Crystal & Symmetry & System & Functional & Remark & Result \\
\hline
CsYMgTe$_3$ & Cmcm & - & ML-r2SCAN+rVV10 & - & effective mass (holes) 0.60 m_0 \\
Pt(001) on Ta2C(01−11) (anti-CdI2 structure) & - & - & ML-r2SCAN+rVV10 & this method failed a lab check & work of interfacial separation per unit area 5.07 J m-2 \\
KNdS$_2$ & R-3m & - & ML-r2SCAN and r2SCAN+rVV10 & - & static dielectric constant κ 11.8 \\
melt-quenched amorphous Y$_2$O$_3$-ZrO$_2$-TiO$_2$-HfO$_2$ (molar ratio 25:32.5:25:17.5) & - & - & ML-r2SCAN+rVV10 & a learned potential made the glass & density ρ 5.70 g/cc \\
ordered CdS$_{0.25}$Se$_{0.75}$ & P-43m & $\mathrm{Cd_{i}}$ diffusion, ion charge: 2, path: the easiest & ML-HSE06 on a learned potential's paths & - & barrier height for migration 0.56 eV \\
Li$_6$Bi$_2$O$_7$ & P-1 & - & ML-r²SCAN & - & shear modulus 44.4 GPa \\
Li$_3$Ni$_2$SbO$_6$ & Fddd & - & ML-r2SCAN+U and HSE06 & - & static dielectric constant κ 14.0 \\
HfSc6Zn3Sn4O22 & Aem2 & at 300 K & ML-r²SCAN & - & monoisotopic lattice thermal conductivity 6.3 W/mK \\
P-3m1 ZrTe$_2$(0001)/R32 Ni$_3$Se$_2$(10-11) stack & - & - & ML-r2SCAN+rVV10 & this method failed a lab check & interface separation energy 0.42 J m-2 \\
RbPbAgAs$_2$S$_5$ & P-1 & - & ML-r2SCANh & without LO-TO splitting & top zone-centre optical mode 383 cm^-1 \\
ScTaTiO$_6$ & P-3m1 & - & ML-r²SCAN & without LO-TO splitting & top zone-centre optical mode 794 cm^-1 \\
F-43m SiC(110) deposited on R-3c FeBO$_3$(10-11) & - & - & ML-r2SCAN+rVV10 with HSE06 band edges & - & valence-band edge of SiC above that of FeBO$_3$ 1.67 eV \\
CaIn2S4 & Cccm & Mg on In's site & ML-r2SCAN with HSE06 band edges & further charges may be stable & acceptor ionization energy (0/-1) 0.58 eV \\
InZrCN & R3m & temperature: 300 & ML-r²SCAN & - & direction-averaged phonon thermal conductivity of the isotopically pure crystal at 300 K from the Boltzmann transport equation with r2SCAN 17.4 W/mK \\
Fm-3m HfO$_2$(110) deposited on P4$_2$/nmc Zn$_3$P$_2$(100), lattice match 2 & - & - & ML-r2SCAN+rVV10 with HSE06 band edges & - & valence-band edge of HfO$_2$ above that of Zn$_3$P$_2$ -3.57 eV \\
melt-quenched amorphous Se$_{73}$Ge$_{18}$Te$_9$ & - & - & ML-r2SCAN+rVV10 & a learned potential made the glass & E$_{form}$ -0.07 eV atom⁻¹ \\
BaMg(TeO$_3$)$_2$ & P2$_1$/c & - & ML-r²SCAN & - & ε$_∞$ (r2SCAN) 3.52 \\
junction between GaAs and In$_{0.3125}$Al$_{0.6875}$As$_{0.0625}$P$_{0.9375}$, pseudomorphic on GaP(001) & - & - & ML-HSE06 with spin–orbit coupling & this method failed a lab check & conduction-band edge of In$_{0.3125}$Al$_{0.6875}$As$_{0.0625}$P$_{0.9375}$ above that of GaAs -0.39 eV \\
Au alloyed with Cd (T = 550 K) & - & - & ML-r²SCAN & - & segregation free energy at grain boundaries (ΔF$_{seg}$) -0.23 eV \\
SrCl2 & Fm-3m & - & ML-HSE06 & - & electronic contribution to the dielectric constant 2.81 \\
orthorhombic NdAuAs2 (101) surface & Pnma & - & ML-r²SCAN & - & work function Φ 4.20 eV \\
ZnVF$_5$ & P2$_1$/c & - & ML-GW (G0W0 from r2SCAN) & - & predicted band gap 3.84 eV \\
I4$_1$/amd Sn(100)/P6$_3$/mmc ScAl$_3$C$_3$(0001) stack, lattice match 2 & - & - & ML-r2SCAN+rVV10 & this method failed a lab check & interface separation energy 1.57 J m-2 \\
CsBa$_2$LiIn$_4$Te$_5$ & P2/m & - & ML-r2SCAN and r2SCAN+rVV10 & - & electronic contribution to the dielectric constant 8.5 \\